Machine-learning estimates for known or invented materials (not first-principles results)

ML-r²SCAN+rVV10 gives SrBiO₂(NO₃) (space group Cm) a hole effective mass of 2.28 m0.